| Formula | Space group | Method | Shear modulus G [GPa] |
|---|---|---|---|
| magnesium molybdenum tungsten nitride (Mg4Mo3W4N14) | Pm, No. 6 | ML-r2SCAN | 189 |